formula & space group & method & result \\
\hline
rhombohedral TaHO2 & R3m & ML-r²SCAN + spin-orbit coupling & spin-splitting coefficient α for conduction electrons 0.567 eV Å \\
hexagonal Ca-Nb-In compound CaNb6In4 & P-6m2 & ML-DFT (r2SCAN) & ε′(633 nm) 1 \\